Learned estimates of DFT results for possibly hypothetical materials:

When La₂ZnO₄ [P2₁/c, no. 14] (temperature: 300) is calculated with ML-r2SCAN meta-GGA, the lattice contribution to the thermal conductivity at room temperature (directional average, single isotope per element, r2SCAN + BTE) is 2.12 W/(m K).